formula & functional & remark & estimated Tauc gap [eV] \\
\hline
90.5B$_{2}$O$_{3}$·9.5SiO$_{2}$ glass & ML-r2SCAN with HSE06's shift & a learned potential made the glass; this method failed a lab check & 8.05 \\
amorphous Hf87La13 oxynitride with 11% N & ML-r2SCAN with HSE06's shift & a learned potential made the glass; this method failed a lab check & 4.29 \\